Output of a DFT surrogate for real and hypothetical materials (not first-principles results):

ML-r2SCAN with HSE06 band edges run on AuCu on BAs(001) (remark: this method failed a lab check) finished: hole barrier height = 0.39 eV